Estimates from a network trained on simulations for known or invented materials.

Calculations on the platinum digermanide/cadmium selenide (0001) contact with ML-r2SCAN yield an interface energy of 0.7 J/m². With ML-r2SCAN, we obtain for Ti3Ag2Al4 in Cmmm a plasma frequency of 2.8 eV. Calculations on Si1−xGex (x = 0.15625)/germanium, strained to Ge (001) with ML-HSE06 with spin–orbit coupling (remark: this method failed a lab check) yield a hole barrier from the first layer into the second of -0.4 eV. Calculations on Fe2ZnGe2(111) in Pmma with ML-r2SCAN yield a work function of 4.5 eV. Calculations on LiBi3O4Br2 in Amm2 with ML-r2SCAN yield a hole mass of 1.9 m_e. With ML-r2SCAN+rVV10, we obtain for Cu2ScTe3 in C2/m an estimated band gap of 0.0 eV. With ML-r2SCAN with HSE06 band edges, we obtain for the YAu/silicon (001) contact (remark: this method failed a lab check) an electron barrier of 0.1 eV. Calculations on the orthorhombic SrCaSi (100)/cubic beryllium selenide (110) interface with ML-r2SCAN+rVV10 with HSE06 band edges yield a valence offset (film less substrate) of 2.6 eV.